Tb4MgIr (F-43m); ML-DFT-r2SCAN (remark: 4f levels left out); estimated band gap: 0.00 eV
Cu2TaPO7 (Cm); ML-r2SCAN+U; estimated band gap: 2.26 eV
ZrPt3Ga2 (R-3m); ML-DFT-r2SCAN; estimated band gap: 0.00 eV
La6Al2SiS14 (P3); ML-DFT-r2SCAN; estimated band gap: 2.50 eV
Cu9Ir2Rh4W8Au (P4/nmm); ML-DFT-r2SCAN; estimated band gap: 0.00 eV
Na4WO5 (P-1); ML-r2SCAN+U; estimated band gap: 4.05 eV
Ag4MnGe3Zn8 (C2/m); ML-r2SCAN+U; estimated band gap: 0.00 eV
TiAg4Ge3As4Se20 (P1); ML-DFT-r2SCAN; estimated band gap: 1.13 eV